Estimates, from a fitted model

For each compound: ML-estimated band gap [eV]; ML-estimated static dielectric constant ε_s
Li0.1TbGa3B3.9O12: 6.03 11.8
InCuSe1.29S0.71: 1.10 12.1
Al0.28Ta0.72S2: 0.52 19.5
AlGa2Fe: 0.32 40.2
Zn0.9Hg0.1S: 2.86 9.1
RbY3Se5: 2.03 12.6
CdErBrO2: 3.84 13.5
Sr6FeIn2N7: 0.91 16.5